1. I4/mcm Ta5Si3(101) on R-3m CuGaO2(01-12): ML-r2SCAN+rVV10 with HSE06 band edges (remark: this method failed a lab check) Schottky barrier to the conduction band 0.82 eV
2. P42/mnm RuO2(101) on Pa-3 RuTe2(100): ML-r2SCAN+rVV10 with HSE06 band edges (remark: this method failed a lab check) Schottky barrier to the conduction band -0.28 eV
3. cobalt monosilicide (111) [P2₁3]/aluminum nitride (0001)A [P6₃mc] contact: ML-r2SCAN+rVV10 with HSE06 band edges (remark: this method failed a lab check) Schottky barrier to the conduction band 2.72 eV
4. vanadium nitride (100) [Fm3̄m]/indium arsenide (100) [F4̄3m] contact: ML-r2SCAN+rVV10 with HSE06 band edges (remark: this method failed a lab check) Schottky barrier to the conduction band -0.32 eV
5. ruthenium aluminide (100) [Pm3̄m]/MgTe₂O₅(010) [Pbcn] contact: ML-r2SCAN+rVV10 with HSE06 band edges (remark: this method failed a lab check) Schottky barrier to the conduction band 1.98 eV
6. sodium(110) [Im3̄m]/indium germanate (110) [C2/m] contact, coincidence cell 3: ML-r2SCAN+rVV10 with HSE06 band edges (remark: this method failed a lab check) Schottky barrier to the conduction band -0.18 eV
7. PdCoO₂(0001) [R3̄m]/gallium(II) sulfide (0001) [P6₃/mmc] contact: ML-r2SCAN+rVV10 with HSE06 band edges (remark: this method failed a lab check) Schottky barrier to the conduction band 0.80 eV
8. discandium carbide (0001) [P3̄m1]/cadmium chloride (0001) [R3̄m] contact, coincidence cell 2: ML-r2SCAN+rVV10 with HSE06 band edges (remark: this method failed a lab check) Schottky barrier to the conduction band 0.35 eV
9. Fd-3m TiW(111) [bcc (111)] on P-31m BaAs2O6(10-12): ML-r2SCAN+rVV10 with HSE06 band edges (remark: this method failed a lab check) Schottky barrier to the conduction band 0.84 eV
10. carbon(0001) [P6₃/mmc]/copper aluminum ditelluride (110) [I4̄2d] contact: ML-r2SCAN+rVV10 with HSE06 band edges (remark: this method failed a lab check) Schottky barrier to the conduction band 1.19 eV
11. strontium(0001) [P6₃/mmc]/ditellurium pentoxide (001) [P2₁] contact: ML-r2SCAN+rVV10 with HSE06 band edges (remark: this method failed a lab check) Schottky barrier to the conduction band 0.33 eV
12. cobalt monoboride (001) [Pnma]/barium titanate (010) [Amm2] contact: ML-r2SCAN+rVV10 with HSE06 band edges (remark: this method failed a lab check) Schottky barrier to the conduction band 0.22 eV
13. Co₂FeAl(110) [Fm3̄m]/lanthanum yttrium oxide (100) [Pnma] contact: ML-r2SCAN+rVV10 with HSE06 band edges (remark: this method failed a lab check) Schottky barrier to the conduction band 2.77 eV
14. titanium nitride (100) [Fm3̄m]/aluminum antimonide (100) [F4̄3m] contact: ML-r2SCAN+rVV10 with HSE06 band edges (remark: this method failed a lab check) Schottky barrier to the conduction band 1.17 eV
15. tantalum nitride (112̄0) [P6̄m2]/bismuth selenide (0001) [R3̄m] contact: ML-r2SCAN+rVV10 with HSE06 band edges (remark: this method failed a lab check) Schottky barrier to the conduction band -0.66 eV
16. dicobalt boride (110) [I4/mcm]/barium selenide (100) [Fm3̄m] contact: ML-r2SCAN+rVV10 with HSE06 band edges (remark: this method failed a lab check) Schottky barrier to the conduction band 0.58 eV